Estimates, from a fitted model

Typical ML-estimated mean atomic volume of NpGa2Pd5: 16.5 Å³/atom